Ba₂MnF₇ (P2₁/c, #14), neutral vacant Ba site, Ba-rich by ML-r2SCAN+U -> formation energy E_f 11.4 eV
Ca₆N₃I₂Br (P3̄m1, #164) by ML-HSE -> estimated energy band gap 3.2 eV
SnAu₇TcSb₇F₄₈ (P1, #1) by ML-r2SCAN+rVV10 -> formation energy per atom -2.0 eV/atom
Ag₂GeTe₂S (Cmc2₁, #36), Ag antisite on the Ge site, in the growth that favours it most by ML-r2SCAN+rVV10 with HSE06 band edges (remark: further charges may be stable) -> formation energy ΔE_f with the Fermi level at the center of the bandgap 1.2 eV
dimagnesium titanate(111) slab (Fd3̄m, #227), from the bulk band edges by ML-r²SCAN -> ionization energy 5.0 eV
amorphous germanium-tellurium-sulfur (24 at.% Ge, 13 at.% Te and 63 at.% S) by ML-r2SCAN+rVV10 (remark: a learned potential made the glass) -> density 3.1 g/cm^3
amorphous molybdenum-germanium-oxygen (3 at.% Mo, 41 at.% Ge and 56 at.% O, 2.000 g/cm3) by ML-r2SCAN+rVV10 (remark: a learned potential made the glass) -> Young's modulus 57 GPa
crystalline Ta3WN4 on amorphous Al2O3 by ML-r²SCAN (remark: a learned potential made the glass) -> work per unit area to separate the interface without relaxation 1.1 J/m^2
Sc₂SrNSe₂F(001) slab (P2₁/m, #11) by ML-r2SCAN+rVV10 -> ionization energy 5.2 eV
Al₁₁S₁₆(102) slab (P4̄m2, #115) by ML-r2SCAN+D4 -> work function 4.8 eV
Cs₃Bi₂V₃O₁₂ (P6₃, #173) by ML-HSE -> estimated energy band gap 4.6 eV
Sr₄Ga₄As₄S₃O (R3m, #160) by ML-r²SCAN -> estimated energy band gap 1.2 eV
C-type Gd₂O₃ (110) on ferroelectric orthorhombic HfO₂ (110) by ML-r2SCAN+rVV10 with HSE06 band edges (remark: 4f levels left out) -> hole barrier from Gd₂O₃ into HfO₂ -0.2 eV
OsB2 on c-BN(110) by ML-r²SCAN -> areal energy density of the interface 4.2 J/m^2
orthorhombic AlInN₂ (110) [wurtzite (10-10)] on tetragonal SnO₂ (100) by ML-r2SCAN+rVV10 with HSE06 band edges -> hole barrier from AlInN₂ into SnO₂ 1.7 eV
Th₃Pd₂₀Si₆ (Fm3̄m, #225) by ML-r²SCAN -> bulk modulus B_0 169 GPa